Surrogate-model predictions

1. hexagonal La₂O₃ in P3̄m1, no. 164, pair made of an oxygen vacancy and a carbon atom occupying a lanthanum lattice site: ML-estimated HSE (remark: shallow levels aren't counted) (+4/+3) transition level above the valence band 0.44 eV
2. monoclinic HfO₂, pair made of a sodium atom occupying a hafnium lattice site and a boron atom occupying a hafnium lattice site: estimated HSE (remark: shallow levels aren't counted) (−2/−4) transition level above the valence band 2.23 eV
3. 4H-SiC, pair made of a magnesium atom occupying a silicon lattice site and a bismuth atom occupying a silicon lattice site: ML-estimated HSE (remark: shallow levels aren't counted) (+1/0) donor level above the valence band 0.33 eV
4. wurtzite AlN in P63mc, Se on N's site next to interstitial Ni: ML-estimated HSE (remark: shallow levels aren't counted) (+2/+1) double donor level above the valence band 1.93 eV
5. corundum (Al₂O₃), pair made of a copper interstitial defect and a rhenium atom occupying an aluminum lattice site: estimated HSE (remark: shallow levels aren't counted) (+2/+1) double donor level above the valence band 4.07 eV
6. alpha-quartz SiO2 in P3221, C on O's site next to Fe on Si's site: ML-predicted HSE (remark: shallow levels aren't counted) (+3/+2) triple donor level above the valence band 0.33 eV
7. beta-Ga₂O₃, pair made of an oxygen self-interstitial and a barium atom occupying a gallium lattice site: ML-HSE (remark: shallow levels aren't counted) (+1/0) donor level above the valence band 1.09 eV
8. rutile TiO2 in P42/mnm, F on O's site next to Si on Ti's site: ML-estimated HSE (remark: shallow levels aren't counted) (+2/+1) double donor level above the valence band 0.28 eV
9. hexagonal BN, pair made of a nitrogen vacancy and a magnesium atom occupying a boron lattice site: ML-HSE (remark: shallow levels aren't counted) (0/−1) acceptor level above the valence band 4.35 eV
10. monoclinic ZrO₂ in P2₁/c, no. 14, pair made of a cobalt interstitial defect and a tantalum atom occupying a zirconium lattice site: ML-HSE (remark: shallow levels aren't counted) (+4/+3) transition level above the valence band 1.08 eV
11. bixbyite In₂O₃, pair made of a lithium interstitial defect and a nitrogen atom occupying an oxygen lattice site: estimated HSE (remark: shallow levels aren't counted) (+5/+4) transition level above the valence band 0.68 eV
12. diamond cubic Si in Fd-3m, interstitial Cr next to interstitial Si: ML-estimated HSE (remark: shallow levels aren't counted) (+2/+1) double donor level above the valence band 0.07 eV
13. ZnTe in F4̄3m, no. 216, pair made of a tellurium vacancy and a fluorine atom occupying a tellurium lattice site: ML-predicted HSE (remark: shallow levels aren't counted) (+1/−1) transition level above the valence band 1.58 eV
14. diamond-cubic Ge, pair made of an oxygen interstitial defect and a carbon interstitial defect: ML-HSE (remark: shallow levels aren't counted) (+1/0) donor level above the valence band 0.1 eV
15. zircon-type ZrSiO₄, pair made of an oxygen vacancy and a boron atom occupying a zirconium lattice site: ML-predicted HSE (remark: shallow levels aren't counted) (+1/−1) transition level above the valence band 4.2 eV
16. zincblende GaSb, pair made of a lithium interstitial defect and a sulfur atom occupying an antimony lattice site: surrogate HSE (remark: shallow levels aren't counted) (+2/0) transition level above the valence band 0.4 eV
17. zincblende ZnS, pair made of a copper atom occupying a zinc lattice site and a silver atom occupying a zinc lattice site: ML-HSE (remark: shallow levels aren't counted) (+1/0) donor level above the valence band 0.12 eV
18. ceria (CeO₂) in Fm3̄m, no. 225, pair made of a selenium atom occupying an oxygen lattice site and a germanium atom occupying a cerium lattice site: ML-predicted HSE (remark: shallow levels aren't counted) (0/−2) transition level above the valence band 3.26 eV
19. HfZrO₄ in Pc, no. 7, pair made of an iron interstitial defect and oxygen on the hafnium site, an ordered alloy: ML-estimated HSE (remark: shallow levels aren't counted) (+2/+1) double donor level above the valence band 2.4 eV
20. 2H-MoS₂ in P6₃/mmc, no. 194, pair made of a gallium atom occupying a molybdenum lattice site and an aluminum atom occupying a molybdenum lattice site: ML-predicted HSE (remark: shallow levels aren't counted) (−2/−3) triple acceptor level above the valence band 0.95 eV
21. sinoite (Si₂N₂O), pair made of a beryllium interstitial defect and a fluorine atom occupying a nitrogen lattice site: surrogate HSE (remark: shallow levels aren't counted) (0/−1) acceptor level above the valence band 5.73 eV
22. diamond (C), pair made of a chromium interstitial defect and a carbon vacancy: estimated HSE (remark: shallow levels aren't counted) (0/−1) acceptor level above the valence band 3.36 eV
23. tetragonal GeO₂, pair made of a hydrogen interstitial defect and a cobalt interstitial defect: ML-HSE (remark: shallow levels aren't counted) (+2/0) transition level above the valence band 3.59 eV
24. hexagonal GaN, pair made of a molybdenum atom occupying a gallium lattice site and a germanium atom occupying a gallium lattice site: ML-predicted HSE (remark: shallow levels aren't counted) (+3/+2) triple donor level above the valence band 1.07 eV
25. tetragonal rutile SnO₂, pair made of a tin vacancy and a beryllium atom occupying a tin lattice site: ML-estimated HSE (remark: shallow levels aren't counted) (−1/−2) double acceptor level above the valence band 1.87 eV
26. 2H-WSe2 in P63/mmc, Mo on W's site next to Si on W's site: surrogate HSE (remark: shallow levels aren't counted) (0/−1) acceptor level above the valence band 0.42 eV
27. zincite (ZnO), pair made of an iron interstitial defect and a magnesium atom occupying a zinc lattice site: ML-estimated HSE (remark: shallow levels aren't counted) (+3/+2) triple donor level above the valence band 0.27 eV
28. HfSiO₄ in I4₁/amd, no. 141, pair made of a niobium atom occupying a hafnium lattice site and a bromine atom occupying an oxygen lattice site: estimated HSE (remark: shallow levels aren't counted) (0/−2) transition level above the valence band 5.95 eV
29. B3 AlAs, pair made of a cobalt interstitial defect and a beryllium interstitial defect: ML-estimated HSE (remark: shallow levels aren't counted) (+1/0) donor level above the valence band 1.97 eV
30. β-Si3N4 in P63/m, interstitial Na next to interstitial O: estimated HSE (remark: shallow levels aren't counted) (+1/−1) transition level above the valence band 1.73 eV
31. antiferrodistortive SrTiO₃, pair made of a beryllium atom occupying a strontium lattice site and an aluminum atom occupying a titanium lattice site: ML-estimated HSE (remark: shallow levels aren't counted) (+2/+1) double donor level above the valence band 0.42 eV
32. Cu₂O in Pn3̄m, no. 224, pair made of a sodium atom occupying a copper lattice site and a lanthanum atom occupying a copper lattice site: ML-estimated HSE (remark: shallow levels aren't counted) (+2/+1) double donor level above the valence band 1.34 eV